ML-DFT-r2SCAN predicts that amorphous Ti–La–Sr–O (22.7 at.% Ti, 8.1 at.% La, 5.9 at.% Sr and 63.4 at.% O) (remark: a learned potential made the glass) has a static dielectric constant of 23.
ML-DFT-r2SCAN gives amorphous B–Hf–O (30.8 at.% B, 7.7 at.% Hf and 61.5 at.% O) (remark: a learned potential made the glass) a static dielectric constant of 5.9.
ML-DFT-r2SCAN gives amorphous B–Si–La–O–N (27.7 at.% B, 10.2 at.% Si, 2.8 at.% La, 45.7 at.% O and 13.6 at.% N) (remark: a learned potential made the glass) a static dielectric constant of 5.5.
ML-DFT-r2SCAN predicts that amorphous Sn51Ga37Hf12 oxide (remark: a learned potential made the glass) has a static dielectric constant of 14.
ML-DFT-r2SCAN gives amorphous Y–Al–O (21.2 at.% Y, 18.8 at.% Al and 60 at.% O) (remark: a learned potential made the glass) a static dielectric constant of 14.
ML-DFT-r2SCAN predicts that amorphous Ge–In–O (28.2 at.% Ge, 6.2 at.% In and 65.6 at.% O) (remark: a learned potential made the glass) has a static dielectric constant of 8.
ML-DFT-r2SCAN gives amorphous SiN:H (44 at.% Si, 23 at.% N and 33 at.% H, ρ = 2.341 g/cm³) (remark: a learned potential made the glass) a static dielectric constant of 10.
ML-DFT-r2SCAN predicts that amorphous Y48Hf41Ti11 oxide (remark: a learned potential made the glass) has a static dielectric constant of 20.
ML-DFT-r2SCAN gives amorphous SiSeS (atomic ratio Si:Se:S = 9:70:21) (remark: a learned potential made the glass) a static dielectric constant of 6.6.
ML-DFT-r2SCAN gives amorphous Pd60Lu40 oxide (remark: a learned potential made the glass) a static dielectric constant of 15.
ML-DFT-r2SCAN gives amorphous SiBC:H (24 at.% Si, 40 at.% B, 19 at.% C and 17 at.% H, ρ = 2.310 g/cm³) (remark: a learned potential made the glass) a static dielectric constant of 14.
ML-DFT-r2SCAN predicts that amorphous Se78Ga22 oxide (remark: a learned potential made the glass) has a static dielectric constant of 9.
ML-DFT-r2SCAN predicts that amorphous Si63Al22La15 oxynitride with 72% N (remark: a learned potential made the glass) has a static dielectric constant of 12.
ML-DFT-r2SCAN gives amorphous Zn58Y29Mo13 oxide (remark: a learned potential made the glass) a static dielectric constant of 17.
ML-DFT-r2SCAN predicts that amorphous Si–P–B–O (27.1 at.% Si, 4 at.% P, 2 at.% B and 67 at.% O) (remark: a learned potential made the glass) has a static dielectric constant of 3.9.
ML-DFT-r2SCAN gives amorphous Zr10Ga4Se86 (remark: a learned potential made the glass) a static dielectric constant of 11.
ML-DFT-r2SCAN gives amorphous Zn–In–Ge–O (33 at.% Zn, 8.7 at.% In, 4.1 at.% Ge and 54.2 at.% O) (remark: a learned potential made the glass) a static dielectric constant of 13.
ML-DFT-r2SCAN gives amorphous Si35Cr27P23Al15 oxide (remark: a learned potential made the glass) a static dielectric constant of 6.0.
ML-DFT-r2SCAN gives amorphous Si–B–Na–O (21.1 at.% Si, 12.9 at.% B, 3 at.% Na and 63 at.% O) (remark: a learned potential made the glass) a static dielectric constant of 4.1.
ML-DFT-r2SCAN gives amorphous Al–Si–Hf–O (19.8 at.% Al, 11.7 at.% Si, 5.1 at.% Hf and 63.4 at.% O) (remark: a learned potential made the glass) a static dielectric constant of 8.
ML-DFT-r2SCAN gives amorphous Pb78Ti11B11 at 2.381 g/cm³ (remark: a learned potential made the glass) a static dielectric constant of 23.
ML-DFT-r2SCAN gives amorphous Te–Ta–O (16 at.% Te, 14.8 at.% Ta and 69.1 at.% O) (remark: a learned potential made the glass) a static dielectric constant of 21.
ML-DFT-r2SCAN predicts that amorphous Mg60Hf40 oxide (remark: a learned potential made the glass) has a static dielectric constant of 15.
ML-DFT-r2SCAN gives amorphous Ge–Ti–Y–Sc–O (13.4 at.% Ge, 10.9 at.% Ti, 8.4 at.% Y, 2.5 at.% Sc and 64.9 at.% O) (remark: a learned potential made the glass) a static dielectric constant of 16.